A fitted model's guesses for possibly hypothetical materials (not simulated directly)

With ML-r2SCAN+U+rVV10 and HSE06, we obtain for SbH4Al(SbH3)O(PO4) (P21) a largest squared thickness coupling factor of 1.76 %.
With ML-r²SCAN, we obtain for K4Rb2Ag2P9 (C2/m) an optical anisotropy Δn of 0.518.
With ML-r2SCAN+rVV10, we obtain for Te2Sb3S8 (C2/m) a volume per atom of 26.1 Å³ per atom.
With ML-r2SCAN+rVV10, we obtain for MgSnSbAs (I2<sub>1</sub>2<sub>1</sub>2<sub>1</sub>) (at 300 K) a 90% thermal conductivity accumulation frequency of 70.8 cm⁻¹.
With ML-r2SCAN+U, we obtain for NiWO<sub>4</sub> (nickel tungstate) (C2/m) a magnetic ordering temperature in the mean-field approximation of 27.6 K.
Calculations on ordered AlSb<sub>0.75</sub>As<sub>0.25</sub> (I-42m) with ML-r2SCAN+rVV10 and r2SCAN yield a largest squared thickness coupling factor of 0.08 %.
Calculations on NaHoW<sub>2</sub>O<sub>8</sub> (C2/c) with ML-r²SCAN yield a lower limit of lattice thermal conductivity of 0.98 W/(m K).
Calculations on SbBeGe (P4<sub>2</sub>/mmc) with ML-r²SCAN yield a DOS(E<sub>F</sub>) of 0.295 per eV per atom.
Calculations on La<sub>2</sub>MoO<sub>3</sub>(SeO<sub>3</sub>)<sub>3</sub> (P2<sub>1</sub>) with ML-r2SCAN+SOC yield a r2SCAN gap with SOC of 3.47 eV.
With ML-r²SCAN, we obtain for CuPt (C2/m) a Debye temperature T<sub>D</sub> of 297 K.
With ML-r2SCAN+U shifted to the HSE06 gap, we obtain for K2ScCrO4 (P2/m) an index of refraction n for 589 nm light of 1.93.
With ML-r²SCAN, we obtain for La2GePd (C2/m) an ε<sub>2</sub>^inter(5 eV) of 8.41.
Calculations on ScHf<sub>2</sub>N (P6<sub>3</sub>/mmc) with ML-r2SCAN+rVV10 yield a ratio of absorption cross-section to particle volume for a small sphere suspended in water at wavelengths of 700 to 1350 nm of 6.49 μm²/μm³.
With ML-r2SCAN+rVV10 shifted to the HSE06 gap, we obtain for Cs2PbNp2O6 (C2/m) a zero-frequency electronic birefringence Δn(0) of 0.208.
Calculations on glassy Nb<sub>0.55</sub>Ca<sub>0.45</sub>O<sub>1.54</sub>N<sub>0.19</sub> with ML-r2SCAN+rVV10 (remark: a learned potential made the glass) yield an average cation CN of 5.90.
Calculations on YGa<sub>3</sub>Si<sub>2</sub> (P6<sub>3</sub>22) with ML-r²SCAN yield a DOS(E<sub>F</sub>) of 0.320 per eV per atom.